orthorhombic La₂Ag₄Zn₅ in Fmmm, no. 69 by ML-r2SCAN meta-GGA -> E_form -0.26 eV atom⁻¹
monoclinic Rb₃Y₂Au₃Se₆ in Pc, no. 7 by ML-r2SCAN meta-GGA -> E_form -1.30 eV atom⁻¹